# Values estimated by a neural network for real and hypothetical materials

crystal	symmetry	functional	resistivity–mean free path product along the best axis [×10⁻¹⁶ Ω m²]
Sr2Ir2In3	#12	ML-r2SCAN	18
Fe8BP2	C2/m	ML-r2SCAN	14
LaCoRuGe2	#119	ML-r2SCAN	11
BaNi	#141	ML-r2SCAN	26
Er3Al5	#62	ML-r2SCAN	24
ScCrTe4	Imma	ML-r2SCAN+rVV10	22
Ti8Nb8As7C2	#9	ML-r2SCAN	23
Ni5PtSn2	#139	ML-r2SCAN	30
Y2InCu	#11	ML-r2SCAN	20
Ba2CaO	Cmcm	ML-r2SCAN+rVV10	36
Ti2Fe	#139	ML-r2SCAN	9
Ti3Fe4P4	Immm	ML-r2SCAN	18